Surrogate-model predictions

## 4H-silicon carbide, Ni interstitial migration, q = +2
ML-predicted HSE06 hybrid DFT results
migration barrier: 2.27 eV

## orthorhombic disilicon dinitride oxide, Re interstitial migration, q = 0
surrogate r2SCAN meta-GGA results
migration barrier: 0.83 eV

## β-gallium oxide, migration of the C<sub>Ga</sub>–Va<sub>Ga</sub> pair, q = -2
ML-estimated r2SCAN meta-GGA results
migration barrier: 3.08 eV

## GaAs (F-43m), Ag migration by the vacancy mechanism, zinc-blende, on Ga's site, paired with a vacancy of Ga, charge -5
ML-estimated r2SCAN meta-GGA results
migration barrier: 1.95 eV

## rutile germanium dioxide, migration of the In<sub>Ge</sub>–Va<sub>Ge</sub> pair, q = -5
estimated r2SCAN meta-GGA results
migration barrier: 2.51 eV

## zinc-blende ZnSe, Fe interstitial migration, q = +3
ML-predicted r2SCAN meta-GGA results
migration barrier: 0.89 eV

## Al2O3 (R-3c), Mg migration by the interstitial mechanism, corundum, charge 0
estimated HSE06 hybrid DFT results
migration barrier: 1.76 eV

## tetragonal zirconia, Si interstitial migration, q = -2
estimated HSE06 hybrid DFT results
migration barrier: 1.3 eV

## wurtzite aluminum nitride, vanadium interstitial migration, q = +1
surrogate HSE06 hybrid DFT results
migration barrier: 2.32 eV

## zinc-blende ZnTe, As interstitial migration, q = +1
estimated r2SCAN meta-GGA results
migration barrier: 0.38 eV

## zircon-type ZrSiO<sub>4</sub>, Sn interstitial migration, q = +4
ML-predicted r2SCAN meta-GGA results
migration barrier: 1.21 eV

## garnet YAG, migration of the C<sub>O</sub>–Va<sub>O</sub> pair, q = 0
surrogate HSE06 hybrid DFT results
migration barrier: 1.81 eV